# ML estimates for possibly hypothetical materials

Al2GeTe4 [I-4] was studied in ML-r2SCAN+rVV10, where its hole mass equals 0.64 m_e. Within ML-r2SCAN+rVV10, CuB11S12O54 [P1] is found to have a hole mass of 20.4 m_e. Within ML-r²SCAN, H$_{6}$MnNaSr$_{2}$ [Fm$\bar{3}$m] is found to have a hole mass of 17.9 m_e. Ba2Zn6SeS7 [Pm] was studied in ML-r2SCAN, averaged at 300 K, over all directions, where its mean hole mass equals 1.09 mₑ.